crystal	space group	case	theory	remark	result
triclinic Sr₆Pd₄SeS	P1	-	ML-r2SCAN meta-GGA	-	modulus of rigidity 20.2 GPa
orthorhombic tungsten dichloride dioxide	Pmc2₁	P-on-O substitution	ML-r2SCAN+rVV10 with HSE06 band edges	further charges may be stable	E(0/−) - E_VBM 2.45 eV
amorphous Hf₀.₉Te₀.₁O₂	-	-	ML-r2SCAN+rVV10	a learned potential made the glass	per-atom formation energy -3.47 eV per atom
P3̄m1 MgI₂(0001)/I4̄2d CuGaS₂(101) heterointerface	-	-	ML-r2SCAN+rVV10 with HSE06 band edges	-	band offset VBM(MgI₂) − VBM(CuGaS₂) -1.06 eV